compound & symmetry & theory & predicted least direct gap [eV] \\
\hline
Mg₂InOHS₃ & #166 & ML-HSE06+D3 & 2.90 \\
K₂CuNbS₄ (potassium copper niobium sulfide) & #70 & ML-r2SCAN+rVV10 & 2.27 \\
Ba5Ra5In4O16 & C2/m & ML-DFT-HSE06 & 2.81 \\
Ca6Ni5O15 & R32 & ML-DFT-HSE06 & 2.53 \\
CsNiRhF₆ (cesium nickel rhodium fluoride) & #12 & ML-DFT-HSE06 & 3.85 \\
Tl₅NpO₆ (thallium neptunium oxide) & #12 & ML-PBE0 & 2.62 \\
ordered K₀.₅Na₀.₅SrTiNbN₄ & #6 & ML-DFT-r2SCAN & 1.44 \\
Ba3TiO5 & Amm2 & ML-DFT-HSE06 & 4.21 \\